Throughout this document, values are a machine-learned model's estimates of what the named functional would produce, not calculations or measurements. Some random noise has been added.

Note on a pair of adjacent defects in 3C-SiC comprising an interstitial Ti atom and Cu at an interstitial site (remark: all defects neutral): defect-pair binding energy with estimated HSE06 is 1.20 eV.
Density functional theory with estimated HSE06 puts the pair binding energy for a substitutional Cl atom in the first coordination shell of substitutional In in silicon (remark: all defects neutral) at about 2.17 eV.
With the estimated r2SCAN functional, the relaxed interfacial work of separation for the interface between Pd(001) and tungsten carbide-type MoC(10-10) containing 8.2 C atoms per square nanometre (remark: not checked against measurements) works out to about 2.2 J/m2.
Based on estimated HSE06, the interstitial trapping energy (energy before capture minus energy after, neutral charge states throughout) for the F interstitial added to a vacancy whose nearest neighbours include two N in Ge (Fd-3m) is estimated at 2.2 eV.
The estimated r2SCAN data give the solute segregation energy (energy with the dopant at its preferred interface site less that with it in the semiconductor) for amorphous SrO on SiGe(001) with substitutional Se on the Si site at the interface (remark: an idealized interface; a learned potential made the glass) as -1.1 eV.
Estimated best-site segregation energy for an extra Li atom between lattice sites at the interface that Si(111) forms with Zn (remark: an idealized interface) (estimated r2SCAN): about -0.3 eV.
Within estimated HSE06, the pair stabilization energy (energy saved by combining two neutral defects into a neutral complex) for Bi at a site normally held by Ge immediately neighbouring an interstitial Cr atom in SiGe (F-43m) comes to about 0.18 eV.
In estimated r2SCAN+rVV10, the work of adhesion (energy per area to part the interface into relaxed surfaces, leaving the impurity where the energy is lower) associated with a layer of Sn(100) on a substrate of Ni2B(101) (CuAl2 structure) with F at a coverage of 1.12 ML sandwiched between them (remark: this method has passed no lab check, and failed one on pairs that react) is 1.7 J/m2.
We consider an extra Mo atom between lattice sites at the Eu (bcc)/Ge(001) interface (remark: an idealized interface), for which the estimated r2SCAN solute segregation energy (energy with the dopant at its preferred interface site less that with it in the semiconductor) is -4.3 eV.
Based on estimated r2SCAN, the relaxed work of separation (cost per unit area of detaching the film, with the impurity on the more favourable face) for an interface holding a sheet density of 8.2e14 F atoms per cm² between Sn(100) and TiSi2(010) (C54 structure) (remark: not checked against measurements) is estimated at 0.29 J/m².
[estimated r2SCAN] The work of separation for Ti-ended TiB2(0001) (aluminium diboride structure) coated with La(111), with F at 1 monolayer coverage at the boundary (remark: not checked against measurements) is about 1.1 J/m².
